A fitted model's guesses for real and hypothetical materials:

We ran ML-r²SCAN on Y3N3Sc8 (space group Immm) and found that its plasma frequency is 1.9 eV.

When MnFe5Ge2 (space group I4/mmm) is calculated with ML-r²SCAN, the plasma frequency is 4.2 eV.

When Sc3InGa2 (space group P4/mmm) is calculated with ML-r²SCAN, the plasma frequency is 3.5 eV.

When Nb6AlV2Pd9W2 (space group P4/mmm) is calculated with ML-r²SCAN, the plasma frequency is 4.0 eV.

When Ga7Ge2 (space group P-6m2) is calculated with ML-r²SCAN, the plasma frequency is 9.0 eV.

We ran ML-r²SCAN on Au2TiTe6 (space group P-3m1) and found that its plasma frequency is 3.7 eV.

When Sr2Ag5Ga4 (space group Fmmm) is calculated with ML-r²SCAN, the plasma frequency is 4.1 eV.

When CaMg14Ga (space group Amm2) is calculated with ML-r²SCAN, the plasma energy in r2SCAN is 4.8 eV.

When Zr2Au9In3 (space group C222) is calculated with ML-r²SCAN, the plasma frequency is 3.6 eV.

We ran ML-r²SCAN on Ir3PdZn4 (space group P4/mmm) and found that its plasma frequency is 6.2 eV.

We ran ML-r²SCAN on Y5Ga4SbIr3Rh3 (space group C2) and found that its plasma frequency is 2.7 eV.

When Ba4Mg2Ga9Si8 (space group Pmn2_1) is calculated with ML-r²SCAN, the plasma frequency is 2.9 eV.

We ran ML-r²SCAN on Al3TaV8 (space group P3m1) and found that its plasma frequency is 2.2 eV.

We ran ML-r²SCAN on Ca3Cu9Se2 (space group P2/m) and found that its plasma frequency is 3.6 eV.

When Np16PoTe7As2Se6 (space group I4/mmm) is calculated with ML-r2SCAN+rVV10, the plasma frequency is 1.7 eV.

We ran ML-r²SCAN on LaCoBaSi2 (space group I-4m2) and found that its plasma frequency is 1.9 eV.

When Pt4Sb3 (space group R-3m) is calculated with ML-r2SCAN, from the Fermi surface, the mean plasma frequency is 6.0 eV.

We ran ML-r²SCAN on Ti4MoN4 (space group C2/m) and found that its plasma frequency is 3.6 eV.

When Zr12Co9Cu3Si12Ag2 (space group P-4m2) is calculated with ML-r²SCAN, the plasma frequency is 1.9 eV.

We ran ML-r²SCAN on Ca2Pt3CuGe4 (space group P-4m2) and found that its plasma frequency is 5.0 eV.

We ran ML-r2SCAN+rVV10 on SrAgPd3 (space group Pmn2_1) and found that its plasma frequency is 3.4 eV.

We ran ML-r²SCAN on Zr6AlZn3Rh2 (space group P-42m) and found that its plasma frequency is 2.5 eV.

We ran ML-r²SCAN on La4Zr4Mn3AlNi2 (space group Pmmm) and found that its plasma frequency is 2.2 eV.

We ran ML-r2SCAN+rVV10 on AlSi6Zn2 (space group Amm2) and found that its plasma frequency is 3.3 eV.